Approximate values from a learned model for known or invented materials (not calculations):

1. Zr4InFeNi5Au (R3m): ML-r²SCAN predicted E_gap 0.00 eV
2. La9Sn2TeC3 (R3m): ML-r2SCAN+rVV10 compression modulus 54 GPa
3. scandium oxide (Ia-3), N substitutional on O: ML-HSE (remark: further charges may be stable) (-1/0) charge transition level above the VBM 2.19 eV
4. ErMnTlNiO6 (P21/c): ML-r2SCAN+U conduction-band effective mass 0.84 m0
5. Pr2ThS5 (Pnma): ML-r²SCAN (remark: without LO-TO splitting) maximum zone-center phonon frequency (no LO-TO splitting) 332 cm-1
6. Fm-3m Rh(100) on R-3m Bi2Te2Se(0001): ML-r2SCAN+rVV10 (remark: this method failed a lab check) work of separation W_sep 2.16 J m-2
7. Ti (P63/mmc), dilute Zr solute: ML-r²SCAN solution energy relative to the elemental solute 0.32 eV
8. ordered Zn0.5Cd0.5Ag2SnTe3S (P-1): ML-r²SCAN ε_elec from r2SCAN 10.4